Learned estimates of DFT results for possibly hypothetical materials (not calculations):

formula; space group; theory; estimated gap at face [eV]
LiSbS2 (22-1) surface; C2/c; ML-r2SCAN; 0.8